Machine-learning estimates for materials that may not exist (not first-principles results)

trigonal Ca<sub>2</sub>AlS<sub>3</sub> (space group P-3m1), (01-11) facet by ML-r2SCAN → surface energy 0.40 J/m2
tetragonal MgMn<sub>3</sub>Ge<sub>2</sub> (space group P4mm), Ge vacancy migration, path: the easiest by ML-r2SCAN on a learned potential's paths → migration barrier 0.72 eV
triclinic C<sub>15</sub>H<sub>13</sub>N<sub>3</sub> (space group P-1), neutral point defect V<sub>N</sub>, under nitrogen-rich conditions by ML-r2SCAN → defect formation energy 1.23 eV
KErTe<sub>2</sub> (10-14) (R-3m) on top of Li (110) (Im-3m) by ML-r2SCAN+rVV10 (remark: this method failed a lab check) → work of separation 0.76 J/m2
CH6N2O3 (space group Cmmm), (110) surface, from the bulk band edges by ML-r2SCAN → IP 6.07 eV
cubic Ba<sub>4</sub>Al<sub>6</sub>O<sub>12</sub>Te (space group I-43m) by ML-r2SCAN+rVV10 → electron effective mass 0.40 m_0
orthorhombic ScW<sub>2</sub>CrB<sub>3</sub> (space group Cmcm) by ML-r2SCAN → compression modulus 255 GPa
monoclinic Ba<sub>2</sub>Al<sub>2</sub>Te<sub>5</sub> (space group C2/c), for T = 300 K by ML-r2SCAN+rVV10 → lattice thermal conductivity κ<sub>pure</sub> of isotopically pure material 0.56 W m-1 K-1
Ca2Ge (space group Pnma), Na on Ca's site by ML-HSE06 (remark: further charges may be stable) → ε(0/−) − E<sub>v</sub> 0.00 eV
CsZn4P3 (space group P4/mmm), (110) surface by ML-r2SCAN+rVV10 → surface energy 0.54 J/m2
monoclinic Cu<sub>2</sub>GeF<sub>8</sub> (space group C2/m) by ML-r2SCAN+U → E<sub>f</sub> -2.17 eV per atom
SiNbS2 (space group P31m) by ML-r2SCAN (remark: without LO-TO splitting) → top zone-centre optical mode 500 cm-1
tetragonal Tl<sub>6</sub>SCl<sub>4</sub> (space group P4/mnc), (101) facet, from the bulk band edges by ML-r2SCAN+rVV10 → IP 4.91 eV
amorphous NiBC (atomic ratio Ni:B:C = 7:7:86) by ML-r2SCAN (remark: a learned potential made the glass) → energy of formation from the elements 0.33 eV per atom
triclinic LaY<sub>7</sub>Rh<sub>24</sub>S<sub>48</sub> (space group P-1), point defect Ca<sub>Y</sub> by an ML model of the study of a defect (r2SCAN, against HSE06's band edges, with one trapped carrier's self-interaction removed) (remark: further charges may be stable) → formation energy of the defect with the Fermi level at mid-gap, under growth conditions that favour it 0.32 eV
monoclinic CdZnSi<sub>2</sub>Sb<sub>4</sub> (space group P2<sub>1</sub>) by ML-r2SCAN+rVV10 → E<sub>f</sub> 0.02 eV per atom
HfSi2 on GaN(0001) by ML-r2SCAN with HSE06 band edges (remark: this method failed a lab check) → Φ<sub>Bn</sub> 0.28 eV
trigonal BaCa<sub>2</sub>As<sub>2</sub> (space group P-3m1) by ML-r2SCAN (remark: without LO-TO splitting) → top zone-centre optical mode 207 cm-1
amorphous AgGeSeS (atomic ratio Ag:Ge:Se:S = 6:20:38:36) by ML-r2SCAN+rVV10 (remark: a learned potential made the glass) → density ρ 3.79 g/cm3
monoclinic palladium selenate (PdSeO<sub>4</sub>) (space group C2/c), point defect N<sub>O</sub> by ML-HSE06 (remark: further charges may be stable) → ε(0/−) − E<sub>v</sub> 2.34 eV
trigonal Ga<sub>4</sub>Fe<sub>3</sub>Cu<sub>9</sub>O<sub>12</sub> (space group P3m1) by ML-r2SCAN+U → ħω_p 1.29 eV
tetragonal ScGa<sub>2</sub>Ge (space group P4/mmm) by ML-PBEsol → compression modulus 85 GPa
Cd(0001) on B-ended HfB2(0001) (aluminium diboride structure) by ML-r2SCAN+rVV10 (remark: this method failed a lab check) → work of separation 2.19 J/m2
rhombohedral AcCoMg<sub>2</sub> (space group R-3m), (10-17) facet by ML-PBEsol → surface energy 0.81 J/m2